Estimates, from a fitted model

For each compound: ML-estimated band gap [eV]; ML-estimated bulk modulus [GPa]; ML-estimated formation energy [eV/atom]; ML-estimated tensile modulus [GPa]; ML-estimated Debye characteristic temperature [K]
calcium beryllium nitride Ca2BeN2 is 2.21 90 -1.0 112 520
Sb0.95B0.05F5 is 6.28 13 -2.3 25.5 210
SiAg2HgSe4 is 1.55 47 -0.32 39.1 170
Ca9Mo3SO21 is 3.55 74 -2.8 95 420
CsSn0.06Ge0.94Br3 is 2.36 14 -1.3 19.7 140
AgK5Te27Ti6 is 0.51 21 -0.64 27.6 150
sodium cerium neodymium sulfide NaCe0.97Nd0.03S3 is 2.10 43 -1.7 50 260
Ta2SiS4 is 1.05 100 -1.1 139 340
zinc manganese telluride Zn0.8Mn0.2Te [F-43m, cubic] is 2.26 46 -0.58 53 210
InSb2Te4Cl is 0.81 31 -0.33 37.6 160
AgIn3As2Se2 is 0.50 51 -0.38 53 200
Al2Se2SO10 is 5.43 41 -1.9 79 410
Cu1.58Ag0.42ZnSnSe4 is 0.98 58 -0.47 62 230
LaTi0.9Si0.1O3 is 0.36 150 -3.6 168 460
Al2MoPb6O12 is 2.98 44 -1.9 60 230
europium neodymium silver selenide EuNdAgSe3 is 1.72 50 -1.7 65 210
platinum palladium sulfide Pt0.3Pd0.7S is 0.90 120 -0.42 85 250
Mo0.82W0.18Se1.87S0.13 is 1.57 49 -0.76 86 260
CrS0.7BrO0.3 is 1.49 19 -1.2 43.2 240
Cu1.92O0.78N0.294B0.006 is 2.04 100 -0.31 57 240
BiGa3VNa3O10 is 3.28 63 -2.1 67 340
ReTeSe [P-1, triclinic] is 0.79 70 -0.32 103 240
lithium samarium telluride LiSmTe2 is 1.62 33 -1.5 49.3 200
BeTe0.2S0.8 is 3.51 90 -1.0 139 540